Surrogate-model predictions for materials that may not exist:

compound, space group, functional, remark, result
KFe(AsO₄)₂·H₂O, P2₁/m, ML-r2SCAN+U and HSE06, -, ε(0) 7.8
YC₂ in contact with Ga₂AsSb(001), -, ML-r2SCAN with HSE06 band edges, this method failed a lab check, E_c − E_F at the interface -0.07 eV